Estimated by a model fitted to DFT

Within estimated HSE06, one O atom in an interstitial position directly beside the Ba_Hf substitutional defect in monoclinic HfO2 is found to have a stabilization energy of the pair in Ba_Hf(0) + O_i(0) → Ba_Hf–O_i(0) of 1.6 eV.